Properties predicted by machine learning for known or invented materials (not calculations).

| crystal | space group | system | functional | electron affinity χ [eV] |
|---|---|---|---|---|
| AlPO4(101) surface | Pnma | from the bulk band edges | ML-r2SCAN+U | 2.18 |
| La3WN5(001) surface | I4/mcm | from the bulk band edges | ML-HSE06 hybrid DFT | 0.99 |
| ZrTiO4 | I41/a | (101) surface, from the bulk band edges | ML-r2SCAN meta-GGA | 2.67 |
| CaCuF4 | Cmc21 | (010) surface, from the bulk band edges | ML-r2SCAN meta-GGA | 5.24 |
| ordered AlSb0.5P0.5(112) surface | P-4m2 | from the bulk band edges | ML-r2SCAN meta-GGA | 4.27 |
| Ca4YSbSeO7(010) surface | P21/c | from the bulk band edges | ML-r2SCAN meta-GGA | 1.62 |
| Ba2NbO3N(100) surface | Cmcm | from the bulk band edges | ML-HSE06 hybrid DFT | 1.10 |
| BeAlSiO4(OH) | P21/c | (001) slab, from the bulk band edges | ML-r2SCAN meta-GGA | 1.80 |